{"compound": "Sc4Hf2PN", "space_group": "P4/nmm, no. 129", "method": "ML-DFT (r2SCAN)", "ωp [eV]": 2.68}
{"compound": "Ti8Al2GaCo3Ni", "space_group": "Cm", "method": "ML-DFT (r2SCAN)", "ωp [eV]": 1.53}
{"compound": "Al3Hf2Sc", "space_group": "Imma, no. 74", "method": "ML-DFT (r2SCAN)", "ωp [eV]": 3.85}
{"compound": "Zr3V2Ni2RuRh", "space_group": "P4/mbm", "method": "ML-DFT (r2SCAN)", "ωp [eV]": 2.33}
{"compound": "CuGa6In2Nb7La", "space_group": "P-1, no. 2", "method": "ML-DFT (r2SCAN)", "ωp [eV]": 2.37}
{"compound": "Mn2Co10Si2Ni13", "space_group": "P3121, no. 152", "method": "ML-DFT (r2SCAN)", "ωp [eV]": 4.35}
{"compound": "IrTi3S6", "space_group": "R-3, no. 148", "method": "ML-DFT (r2SCAN)", "ωp [eV]": 2.50}
{"compound": "PtAl2Ta6Sc6", "space_group": "C2, no. 5", "method": "ML-DFT (r2SCAN)", "ωp [eV]": 2.18}
{"compound": "FeAl3NbCa16C3", "space_group": "P2/m, no. 10", "method": "ML-r2SCAN+rVV10", "ωp [eV]": 1.64}
{"compound": "Zr4Pt3MgBa2", "space_group": "P-4m2, no. 115", "method": "ML-DFT (r2SCAN)", "ωp [eV]": 2.71}
{"compound": "La4Po3Se", "space_group": "I4/mmm, no. 139", "method": "ML-r2SCAN, from the Fermi surface", "⟨ħω_p⟩ [eV]": 3.97}
{"compound": "PdTiSb", "space_group": "P-62m, no. 189", "method": "ML-DFT (r2SCAN)", "ωp [eV]": 1.34}
{"compound": "Bi3In2Y8Sb5", "space_group": "Fm-3m, no. 225", "method": "ML-r2SCAN+rVV10", "ωp [eV]": 2.21}
{"compound": "Sc3Ni8Ir7Au3", "space_group": "Cm", "method": "ML-DFT (r2SCAN)", "ωp [eV]": 2.84}
{"compound": "SnAg3Ca2", "space_group": "Fmmm, no. 69", "method": "ML-DFT (r2SCAN)", "ωp [eV]": 3.82}
{"compound": "TiLaGe", "space_group": "P4/nmm, no. 129", "method": "ML-DFT (r2SCAN)", "ωp [eV]": 2.24}
{"compound": "Rh6SrSe6", "space_group": "Immm, no. 71", "method": "ML-DFT (r2SCAN)", "ωp [eV]": 2.50}
{"compound": "Sm6Hf2Ge15Ru9Pt3", "space_group": "P21/m, no. 11", "method": "ML-DFT (r2SCAN)", "ωp [eV]": 2.48}
{"compound": "IrNiAl2Ti2Hf2", "space_group": "F-43m, no. 216", "method": "ML-DFT (r2SCAN)", "ωp [eV]": 1.48}
{"compound": "Co3Ta5Sc2Si4", "space_group": "P63/mcm, no. 193", "method": "ML-DFT (r2SCAN)", "ωp [eV]": 1.90}
{"compound": "Ti6Hf2Sc", "space_group": "P-3m1, no. 164", "method": "ML-DFT (r2SCAN)", "ωp [eV]": 2.44}
{"compound": "IrSnSe4", "space_group": "C2/m, no. 12", "method": "ML-r2SCAN+rVV10", "ωp [eV]": 2.53}
{"compound": "Pd6Sn6LaBa2", "space_group": "P-3m1, no. 164", "method": "ML-DFT (r2SCAN)", "ωp [eV]": 3.83}
{"compound": "Sn4Ni2Sc4Hf3", "space_group": "C2/m, no. 12", "method": "ML-DFT (r2SCAN)", "ωp [eV]": 2.09}